Estimates from a network trained on simulations for known or invented materials

Task: estimate the ML-r2SCAN result for MnScGe (P$\bar{6}$2m, hexagonal).
Answer: E$_{coh}$ 4.4 eV/atom

Task: estimate the ML-r2SCAN result for Pd$_5$Mo$_2$Cu$_7$Zr$_4$La$_2$ (R$\bar{3}$, rhombohedral).
Answer: C11 195 GPa

Q: What does ML-r2SCAN give for Zr$_3$Ca$_2$N$_3$ (P6$_3$/mcm, hexagonal)?
A: The figure of merit ρλ along the optimal transport axis is 20 ×10⁻¹⁶ Ω m².

Task: estimate the ML-r2SCAN with HSE06 band edges result for Cd$_2$SeTe(110) contacted by TiGa$_3$ (remark: this method failed a lab check).
Answer: p-type Schottky barrier height 1.2 eV

Q: What does ML-r2SCAN shifted to the HSE06 gap give for SnPbTeO$_6$ (P$\bar{3}$1c, trigonal)?
A: The real part of the refractive index for E ∥ c at 589 nm is 2.0.

Q: What does ML-r2SCAN give for AgYOTe (P2$_1$, monoclinic) (at 300 K)?
A: The four-phonon share of heat-carrying phonon scattering in per cent is 16.

Q: What does ML-r2SCAN give for MnSiIn2Te4 (P-42m)?
A: The estimated E$_g$^dir is 0.9 eV.

Task: estimate the ML-r2SCAN result for MoSr$_3$O$_6$ (R$\bar{3}$, rhombohedral).
Answer: α$_e$ 18 Å³ per formula unit

Task: estimate the ML-HSE06 result for In$_2$Sc$_2$La$_3$BO$_{12}$ (I4$_1$/acd, tetragonal).
Answer: magnetization M 0.00 μB per atom

Q: What does ML-r2SCAN give for Cr$_4$La$_2$SrBa$_5$O$_{15}$ (Cc, monoclinic)?
A: The Weiss constant θ is -285 K.

Q: What does ML-HSE06 give for Be$_{13}$Li$_2$Se$_{14}$ (P3m1, trigonal)?
A: The estimated E$_g$^dir is 3.5 eV.

Q: What does ML-r2SCAN give for Bi$_2$Pd$_9$Sb (P4/mmm, tetragonal)?
A: The formation energy with SOC is -0.2 eV/atom.

Q: What does ML-r2SCAN give for Zr4V7Bi6 (Im-3m)?
A: The abs. cross section per particle volume (small sphere in water, 400–700 nm) is 11 μm²/μm³.

Q: What does ML-r2SCAN give for IrPaSe4 (Cccm)?
A: The hole effective mass along the c axis is 0.9 m0.

Task: estimate the ML-r2SCAN result for Zn$_2$PtSc (Fm$\bar{3}$m, cubic).
Answer: solar absorptance of an opaque sample 45 %

Task: estimate the ML-r2SCAN+U result for V$_3$Ca$_5$O$_{12}$Cl (P2$_1$/m, monoclinic).
Answer: magnon band width 3 meV

Q: What does ML-r2SCAN give for WCu$_3$V$_2$La$_6$O$_{20}$ (P$\bar{1}$, triclinic) (at 300 K)?
A: The lattice thermal conductivity of a polycrystal with 100 nm grains is 1.5 W/m-K.

Q: What does ML-r2SCAN give for Ru$_3$Co$_2$Al$_5$Ta$_5$ (C2/m, monoclinic)?
A: The bulk resistivity × electron mean free path is 28 ×10⁻¹⁶ Ω m².

Task: estimate the ML-r2SCAN result for Pd$_2$LaNiGe$_4$ (Amm2, orthorhombic).
Answer: longitudinal speed of sound 4.6 km/s

Task: estimate the ML-r2SCAN result for MnNiO$_2$ (R$\bar{3}$m, rhombohedral).
Answer: energy difference between the first and second conduction bands 1.8 eV

Task: estimate the ML-r2SCAN result for Y4MgVIN3 (Pm).
Answer: ε$_2$^inter(0.5 eV) 25

Task: estimate the ML-r2SCAN+rVV10 result for ThCl (R-3m).
Answer: C11 80 GPa

Q: What does ML-r2SCAN give for SrGeS$_2$ (Pm, monoclinic) (at 300 K)?
A: The lattice thermal conductivity of a polycrystal with 100 nm grains is 2.2 W/m-K.

Q: What does ML-r2SCAN with HSE06 band edges give for substitutional Sr on the Ag site in Al$_3$AgAs$_2$Se$_2$ (P$\bar{4}$m2, tetragonal) (in the growth that favours it most) (remark: further charges may be stable)?
A: The formation energy (charge -1, Fermi level at VBM) is 5.1 eV.